Predictions of a model fitted to DFT for materials that may not exist:

ML-DFT (r2SCAN) run on hafnium boride (Hf3B) (Pmc21), (110) face finished: surface energy γ = 2.18 J/m^2